Estimates, from a fitted model

# ML-estimated energy gap [eV]; ML-estimated incompressibility [GPa]
Mg1.25Sr0.75NaCu3Se5: 1.06 46.6
Hg4Ge2Cl3: 1.93 26.4
LaAl6Ga3N10: 4.22 180
Sr4TiRu3O12: 0.55 175
GePbSe3: 1.56 28.5
KGeSb: 0.67 29.4
Ba3Zr1.9Sn0.1S7: 1.35 64
Cs2Sn0.95Al0.05Br5.95: 2.86 10.7
KInGe0.15Si1.85S6: 3.03 26.0
La2ScYO6: 5.53 154
K1.001Sr0.998Ce0.001AsO4: 5.37 57
ZnSn0.75Si0.25As2 (I-42d): 0.97 68
EuCuScTe3: 0.87 40.1
Sr(InSe2)2: 2.38 32.5
Tm2RbCu3Se5: 1.69 49.3
Sr2Pb(SeO4)2: 4.13 63
Cu2Sn0.32Si0.68S3: 1.80 82
K2SrAs4O12 (P4/nbm): 4.71 46.2
FeO6PPd: 1.69 100
BaMnSO: 2.33 58
Cu1.92Ag0.08FeSnSe4 (I-42m): 1.13 59
P10.8W7.2S49: 2.05 13.1
Ba0.69Sr0.31Ag2SiS4: 2.35 51
K2SrSiS4: 4.16 27.6
CaSiAs2: 1.53 55
BTaS4 (Ibam): 1.88 31.9
Sr10Ge16(B2O17)3: 5.27 102
FeNbS0.32O3.68: 1.59 135
GaSb0.97As0.03: 0.66 56
Ca0.95V0.05O: 4.36 119
MoSe1.95S0.05 (P-6m2): 1.54 45.3
Pr3Lu0.94Sc0.06O6: 4.52 137